Rough figures, taken from calculations and perturbed at random

## molybdenite (molybdenum disulfide) (space group P6$_{3}$/mmc, #194), vacancy–carbon defect pair (VMo–CS)
approximate HSE results
remark: C_S–v_Mo(-2) can rearrange into a lower defect; C_S–v_Mo can rearrange into a lower defect
transition level above valence band (-1/-2): 1.06 eV

## magnesium oxide (space group Fm$\bar{3}$m, #225), sodium–nitrogen defect pair (NaMg–NO)
approximate HSE results
transition level above valence band (+3/0): 0.41 eV